| crystal | symmetry | theory | result |
|---|---|---|---|
| Sr2Pd | Pnma | ML-r2SCAN+rVV10, from the Fermi surface | average plasma frequency 2.3 eV |
| Y4PdPSe2 | P2/m | ML-r2SCAN | Drude plasma energy ħΩ_p 2.7 eV |
| Au₂Sr₃Ca₇ | Pmmm, #47 | ML-r2SCAN | Drude plasma energy ħΩ_p 2.7 eV |
| Co₃Pd₂B₂O₃ | I4/mmm, #139 | ML-r2SCAN | Drude plasma energy ħΩ_p 2.8 eV |
| ZrScCr2Sb2As2 | P42/nnm | ML-r2SCAN, from the Fermi surface | average plasma frequency 3.0 eV |
| Cu2TiS3 | C2/m | ML-r2SCAN | Drude plasma energy ħΩ_p 0.3 eV |
| CaY₂Au₂AgPt₃ | Amm2, #38 | ML-r2SCAN | Drude plasma energy ħΩ_p 3.9 eV |
| HfZn₂Al | P4/mmm, #123 | ML-r2SCAN | Drude plasma energy ħΩ_p 5.4 eV |
| Ag₃AuZr₄ | I4/mmm, #139 | ML-r2SCAN | Drude plasma energy ħΩ_p 4.0 eV |
| La₄SnMo₃ | Pmm2, #25 | ML-r2SCAN | Drude plasma energy ħΩ_p 2.5 eV |
| Ti₂Pd₉Ge | P4/mmm, #123 | ML-r2SCAN | Drude plasma energy ħΩ_p 2.1 eV |
| NiRhB | Cm, #8 | ML-r2SCAN, from the Fermi surface | average plasma frequency 4.2 eV |
| In₂Ga₆Yb | P3̄m1, #164 | ML-r2SCAN | Drude plasma energy ħΩ_p 5.3 eV |
| Ba₂Ga₃GeMo₃Rh₃Au₄ | I4̄m2, #119 | ML-r2SCAN | Drude plasma energy ħΩ_p 2.5 eV |
| Ba₃Pt₃Ge₈ | C2/m, #12 | ML-r2SCAN | Drude plasma energy ħΩ_p 2.9 eV |
| La₂Ni₂Rh | Immm, #71 | ML-r2SCAN | Drude plasma energy ħΩ_p 3.4 eV |